Rough figures, taken from calculations and perturbed at random

Crystal & Space group & Case & Method & Remark & Result \\
\hline
MgO (magnesium oxide) & No. 225 & Mg monovacancy neighboring substitutional Na on the Mg site (VMg–NaMg) & approximate DFT-HSE06 & - & association energy (Na_Mg (q = -1) + V_Mg (q = -2) -> (Na_Mg-V_Mg) (q = -3), positive if bound) -0.95 eV \\
monoclinic ZrO₂ & - & O monovacancy neighboring substitutional Ge on the Zr site (VO–GeZr) & approximate DFT-HSE06 & - & association energy (Ge_Zr (q = 0) + V_O (q = +2) -> (Ge_Zr-V_O) (q = +2), positive if bound) 0.82 eV \\
beta-Si₃N₄ & - & O at an interstitial site neighboring a Si monovacancy (Oᵢ–V_Si) & approximate DFT-HSE06 & v_Si–O_i(-4) may not be converged; v_Si–O_i can rearrange into a lower defect; v_Si can rearrange into a lower defect; the host may rearrange around O_i(-2) & association energy (V_Si (q = -2) + Oᵢ (q = -2) -> (V_Si-Oᵢ) (q = -4), positive if bound) 0.13 eV \\
alpha-Al2O3 & R-3c & La on Al's site next to Y on Al's site & approximate DFT-HSE06 & some electrons of La_Al–Y_Al(-2) may be the host's own & association energy (E_F at the CBM, positive if bound) 0.5 eV \\
hexagonal La₂O₃ & No. 164 & interstitial O neighboring substitutional Si on the La site (Oᵢ–Si_La) & approximate DFT-HSE06 & - & association energy (E_F at midgap, positive if bound) 1.37 eV \\
wurtzite AlN & No. 186 & Al monovacancy neighboring substitutional B on the Al site (VAl–BAl) & approximate DFT-HSE06 & B_Al–v_Al can rearrange into a lower defect; v_Al can rearrange into a lower defect & association energy (B_Al (q = 0) + V_Al (q = +1) -> (B_Al-V_Al) (q = +1), positive if bound) 0.35 eV \\
4H-SiC & - & substitutional Sc on the Si site neighboring substitutional Al on the Si site (ScSi–AlSi) & approximate DFT-HSE06 & - & association energy (E_F at the CBM, positive if bound) -0.31 eV \\
cubic GaSb & - & Sb monovacancy neighboring substitutional Te on the Sb site (VSb–TeSb) & approximate DFT-HSE06 & Te_Sb–v_Sb(0) can rearrange into a lower defect; the host may rearrange around Te_Sb–v_Sb(0); Te_Sb–v_Sb can rearrange into a lower defect; v_Sb(-1) can rearrange into a lower defect; v_Sb can rearrange into a lower defect & association energy (Te_Sb (q = +1) + V_Sb (q = -1) -> (Te_Sb-V_Sb) (q = 0), positive if bound) 0.85 eV \\
α-quartz SiO2 & P3221 & S on O's site next to interstitial Cu & approximate DFT-HSE06 & the host may rearrange around S_O–Cu_i(-1); the host may rearrange around Cu_i(-1) & association energy (S_O (q = 0) + Cuᵢ (q = -1) -> (S_O-Cuᵢ) (q = -1), positive if bound) 0.29 eV \\
cubic In₂O₃ & - & O monovacancy neighboring an In monovacancy (VO–VIn) & approximate DFT-HSE06 & - & association energy (V_In (q = -3) + V_O (q = +2) -> (V_In-V_O) (q = -1), positive if bound) 3.11 eV \\
diamond cubic Si & - & C at an interstitial site neighboring substitutional S (Cᵢ–S_Si) & approximate DFT-HSE06 & S_Si–C_i(0) can rearrange into a lower defect; S_Si–C_i(0) has rearranged away from the named sites; S_Si–C_i can rearrange into a lower defect & association energy (neutral defects, positive if bound) 2.98 eV \\
2H-WSe₂ & No. 194 & H at an interstitial site neighboring substitutional N on the Se site (Hᵢ–N_Se) & approximate DFT-HSE06 & - & association energy (neutral defects, positive if bound) 2.85 eV \\
monoclinic HfO₂ & No. 14 & substitutional Sn on the Hf site neighboring substitutional Sn on the Hf site (SnHf–SnHf) & approximate DFT-HSE06 & - & association energy (Sn_Hf (q = -2) + Sn_Hf (q = 0) -> (Sn_Hf-Sn_Hf) (q = -2), positive if bound) 0.16 eV \\
rhombohedral LaAlO3 & R-3c & Mg on Al's site next to a vacancy of La & approximate DFT-HSE06 & the host may rearrange around Mg_Al–v_La(0) & association energy (Mg_Al (q = 0) + V_La (q = 0) -> (Mg_Al-V_La) (q = 0), positive if bound) 1.53 eV \\
wurtzite BeO & P63mc & interstitial H next to interstitial H & approximate DFT-HSE06 & - & association energy (E_F at the CBM, positive if bound) -0.18 eV \\
beta-Ga2O3 & C2/m & Be on Ga's site next to In on Ga's site & approximate DFT-HSE06 & - & association energy (neutral defects, positive if bound) 0.18 eV \\